Machine-learning estimates, not calculations

Task: estimate the surrogate r2SCAN+rVV10 result for zirconium dodecaboride (110) [Fm-3m] on a Ca<sub>2</sub>PI(10-14) [R-3m] substrate (remark: this method failed a lab check: work of separation).
Answer: W<sub>sep</sub> 1.5 J/m2

Q: What does surrogate r2SCAN+rVV10 give for Mo<sub>2</sub>GaC(0001) [P6<sub>3</sub>/mmc] on an IrGe<sub>4</sub>(10-10) [P3<sub>1</sub>21] substrate?
A: The W<sub>sep</sub> is 3.91 J/m2.